Estimates from a network trained on simulations for known or invented materials (not simulated directly).

[ML-r2SCAN+rVV10] HfF5 in I4/m: hole effective mass m_h* = 6 m_e
[ML-r2SCAN] Ca20Sn2Pt3O30 in P1, #1: hole effective mass m_h* = 6 m_e
[ML-r2SCAN] ZnIn2O4 in Fd-3m, #227: hole effective mass m_h* = 3.0 m_e
[ML-r2SCAN] MgH2F6 in C2/c: hole effective mass m_h* = 12 m_e
[ML-r2SCAN] RbLi6IrO6 in R-3m, #166: hole effective mass m_h* = 9 m_e
[ML-r2SCAN] Ba3Ca2Zn4As18 in R-3m, #166: hole effective mass m_h* = 0.6 m_e
[ML-r2SCAN+U] Sc2Tl4Cr2In4O21 in Fd-3m, #227: hole effective mass m_h* = 2.9 m_e
[ML-r2SCAN+U] ZnMnBeO4 in Imma, #74: hole effective mass m_h* = 2.3 m_e